# Output of a DFT surrogate for real and hypothetical materials (not simulated directly)

ML-r2SCAN meta-GGA run on Th2AlSe [R-3m] finished: incompressibility = 79 GPa
ML-r2SCAN meta-GGA run on MgThN2 [Pnma, no. 62] finished: hole effective mass mh* = 0.95 mₑ
ML-r2SCAN meta-GGA run on NbVAu [Pmmm, no. 47] finished: incompressibility = 166 GPa
ML-r²SCAN+rVV10 run on cubic AlP (100)/trigonal CaMg2N2 (0001) interface (remark: this method failed a lab check) finished: W_sep = 1.64 J/m^2